Estimates, from a fitted model

# ML-estimated elastic stiffness constant C44 [GPa]; ML-estimated atomic volume [Å³ per atom]; ML-estimated shear modulus [GPa]; ML-estimated bulk modulus K [GPa]
Cr0.05Pd0.95Te2 (chromium palladium telluride) 22.3, 24.1, 25.1, 62
LiGaSe0.8S1.2 (I-42d) 31.7, 21.0, 21.5, 47.9
O12Zr 7.0, 15.03, 11.1, 16.9
Sr0.3Ba0.7RbF3 14.5, 21.5, 18.0, 38.1
Cu-In compound Cu0.9In0.1 69, 12.70, 47.3, 129
Sr3Nb2Cu9O17 32.1, 12.50, 45.7, 94
KHg2Br5 6.1, 32.8, 6.3, 14.0
Nb-Cr-Mo compound NbCrMo (Im-3m) 65, 15.44, 71, 235